Learned estimates of DFT results for known or invented materials.

When Cs2KNaSe2 (space group Ibam) is calculated with ML-r2SCAN+rVV10 (remark: without LO-TO splitting), the maximum zone-center phonon frequency (no LO-TO splitting) is 186 cm⁻¹.

We ran ML-r2SCAN+rVV10 with HSE06 band edges on Pd(111) on Sc2O3(110) (bixbyite structure) and found that its n-type Schottky barrier is 2.98 eV.